Estimates, from a fitted model

Columns: ML-estimated band gap [eV]; ML-estimated bulk modulus [GPa]; ML-estimated volume per atom [Å³/atom]; ML-estimated highest Raman-active frequency [cm⁻¹]
Na0.5Li0.5AsSe2: 1.53 23.4 24 317
Ag₂.₆₃Ba₆Sn₄.₃₇S₁₆: 1.88 40.9 27 379
LiCr₂ISe₄ (#122): 0.71 41.8 23 340
Mn₂.₇Co₀.₃P₂O₈: 4.51 103 11.8 1141
Ne0.94Os0.06: 12.15 2.50 17.7 1268
InTe₃Ag₃: 0.76 32.2 28 176
Li₀.₁Zn₀.₆₁Ge₁.₃₉Ga₀.₉N₃: 3.19 171 11.7 799
LiIn3As2Se2: 1.25 43.6 27 349
CsMnBiSe₃: 0.98 21.0 32 211
ClFeO₂ (#166): 2.01 47.8 14.9 855
Eu₆Bi₆B₂Br₃O₁₈: 2.30 78 16.5 893
Cs2DyAg3Te4: 1.55 25.3 33 172
Nb₈.₉₇Ta₀.₀₃PO₂₅: 3.53 165 13.4 1071
CuSnIrSe₄: 0.65 71 22 244
Er₂CdO₄: 4.01 140 14.5 605
ZnSi₂Ag₄Se₆: 1.94 48.8 23 451